Properties predicted by machine learning for materials that may not exist:

interface between Pt(111) and scheelite-structured LiYF₄(112) by ML-r²SCAN+rVV10 with HSE06 band edges -> Schottky barrier to the conduction band 5.24 eV